Rough figures, taken from calculations and perturbed at random

When N_O–F_O in A-La2O3 is calculated with approximate DFT-HSE06 (remark: F_O–N_O(+1) is lower with its parts further apart), the pairing energy (isolated defects minus complex) for F_O⁺ + N_O⁰ ⇌ (F_O–N_O)⁺ is -0.34 eV. When Si_As–Mg_Ga in zinc-blende GaAs is calculated with approximate DFT-HSE06, the pairing energy (isolated defects minus complex) for Mg_Ga⁻ + Si_As⁻ + 2 h⁺ ⇌ (Mg_Ga–Si_As)⁰ is 0.03 eV. We ran approximate DFT-HSE06 on As on Te's site next to interstitial H in zinc-blende CdTe in F-43m and found that its pairing energy (isolated defects minus complex) for As_Te⁻ + H_i⁺ ⇌ (As_Te–H_i)⁰ is 1.19 eV. We ran approximate DFT-HSE06 on Ge on Zr's site next to Ti on Zr's site in monoclinic ZrO2 in P21/c and found that its pairing energy (isolated defects minus complex) for Ge_Zr⁰ + Ti_Zr⁰ ⇌ (Ge_Zr–Ti_Zr)⁰ is 0.58 eV. When v_O–Zn_In in bixbyite In2O3 is calculated with approximate DFT-HSE06, the pairing energy (isolated defects minus complex) for Zn_In⁻ + v_O²⁺ ⇌ (Zn_In–v_O)⁺ is 1.8 eV. We ran approximate DFT-HSE06 on Te_Sb–Te_Sb in cubic GaSb and found that its pairing energy (isolated defects minus complex) for neutral defects is 0.47 eV. When v_Ga–Sn_Ga in wurtzite GaN in P6_3mc is calculated with approximate DFT-HSE06, the pairing energy (isolated defects minus complex) for neutral defects is 3 eV. We ran approximate DFT-HSE06 on v_O–v_O in alpha-BeO (remark: v_O–v_O(+4) may not be converged) and found that its pairing energy (isolated defects minus complex) for v_O²⁺ + v_O²⁺ ⇌ (v_O–v_O)⁴⁺ is -2.54 eV.